Estimates for ideal, clean interfaces

t-HfO₂(100)/C-type Lu₂O₃(110) stack
functional: ML-estimated r2SCAN+rVV10
work of separation: 3.27 J/m²

hexagonal Pt₂B(0001)/cubic BaNbO₃(100) stack
functional: ML-estimated r2SCAN+rVV10
work of separation: 2.11 J/m²